Approximate values: calculated results with some random noise added.

This section concerns the Si0.75Ge0.25/Si(001) heterostructure with an interfacial Ge or Si atom replaced by C (1.69×10¹⁴ per cm²) (remark: the alloy is an ordered stand-in), whose band line-up shift (Si0.75Ge0.25 minus Si) in approximate HSE06 is 0.00 eV.
The Ec − ε(−/2−) that approximate HSE06 assigns to N on O's site next to a vacancy of O in Si2N2O (Cmc21) is 0.4 eV.
The approximate r2SCAN+rVV10 with HSE06 band edges data give the valence band offset (Bi2Te2S relative to GaP) for a film of rhombohedral Bi2Te2S (0001) on cubic GaP (110) as about 0.11 eV.
The approximate r2SCAN+rVV10 value of the interfacial work of separation for Pbcm TlF(201) on P4mm BaTiO3(110) is 0.98 J m-2.
If you need the band line-up shift (Si0.75Ge0.25 minus Si) for the Si0.75Ge0.25/Si(001) heterostructure with an interfacial Ge or Si atom replaced by N (0.84×10¹⁴ per cm²) (remark: another sort of site lies lower; the alloy is an ordered stand-in; a nearly equal site gives another shift), approximate r2SCAN gives about 0.02 eV.
Checked the approximate PBE0 E_bind for La_{Zr}⁻ + Ti_{Zr}⁻ → (La_{Zr}–Ti_{Zr})²⁻ (positive = bound) for a La–Ti defect pair (LaZr–TiZr) in monoclinic zirconia (P21/c) and got about 0.2 eV.
Question: For a Mg–Cu defect pair (Mg_{Si}–Cu_{i}) in alpha-quartz silica (remark: Mg_Si–Cu_i(0) can rearrange into a lower defect; Mg_Si–Cu_i can rearrange into a lower defect; the host may rearrange around Mg_Si(0)), what is the E_bind for neutral defects (positive = bound) in approximate HSE06? Answer: about 8.23 eV.
In the case of migration of the Cr interstitial in bulk 2H-tungsten disulfide (+1 charge state, unpaired electrons: 5), the migration energy barrier Em parallel to the (0 0 1) plane from approximate HSE06 is about 0.59 eV.
Based on approximate HSE06 with spin–orbit coupling, the valence band offset (Cd0.375Mg0.625Se0.0625Te0.9375 relative to Hg0.3125Cd0.625Mg0.0625Se0.0625Te0.9375) for the Cd0.375Mg0.625Se0.0625Te0.9375–Hg0.3125Cd0.625Mg0.0625Se0.0625Te0.9375 heterointerface, pseudomorphic on CdTe(001) is estimated at -0.72 eV.
Based on approximate r2SCAN+rVV10, the interfacial work of separation for bcc Na (100) on top of cubic PrN (100) (remark: this method failed a lab check: work of separation) is estimated at about 0.90 J m-2.
If you need the barrier height ΦBp for Bi2Te3 monolayer on a NbN (100) electrode (remark: this method failed a lab check: a barrier's change between two contacts, against spectra), approximate r2SCAN+rVV10 with HSE06 band edges gives about 1.9 eV.
The short answer is that the approximate HSE06 energy change on moving the impurity from bulk silicon to the interface for Pb_Ge or Pb_Si at the Ge/Si(110) interface (1.59×10¹⁴ per cm²) is -0.04 eV.
In the approximate r2SCAN description of Te_As or Te_P at the In0.5Ga0.5P/GaAs(001) interface (1.56×10¹⁴ per cm²), the ΔE_seg (GaAs bulk → interface) is 0.00 eV.
The approximate r2SCAN result for the energy of the highest saddle point for an impurity jump of As migration by the vacancy mechanism in Si (Fd-3m, diamond-cubic, on Si's site, paired with a vacancy of Si, charge -1, unpaired electrons: 2) (remark: If the spin changes on the way, to 0 unpaired electrons, the barrier in r2SCAN could be as low as 1.15 eV; If the spin changes on the way, to 0 unpaired electrons, the barrier in HSE06 could be as low as 1.19 eV) is about 0.50 eV.
When the F interstitial (F_{i}) in α-quartz silica (P3221) (remark: F_i(+1) can rearrange into a lower defect; F_i can rearrange into a lower defect) is treated with approximate r2SCAN, the ε(+/0) − Ev is about 0.26 eV.
What does approximate r2SCAN give for the E_bind for Pt_{Si}⁻ + Li_{i}⁺ → (Pt_{Si}–Li_{i})⁰ (positive = bound) of a Pt–Li defect pair (Pt_{Si}–Li_{i}) in silicon? 0.70 eV.
Going by approximate HSE06, the E_bind for Ti_{Zr}⁰ + O_{i}⁺ → (Ti_{Zr}–O_{i})⁺ (positive = bound) for Ti on Zr's site next to interstitial O in monoclinic ZrO2 (P21/c) should be 0.69 eV.
